Machine-learning estimates, not calculations

orthorhombic CrB₄(101) deposited on cubic SrN₂O₆(100)
functional: estimated r²SCAN+rVV10
remark: this method failed a lab check: work of separation
interfacial work of separation: 0.7 J/m²

Na(110) on PdCoO2(01−11) (delafossite structure)
functional: estimated r²SCAN+rVV10
remark: this method has passed no lab check, and failed one on pairs that react
interfacial work of separation: 1.86 J/m²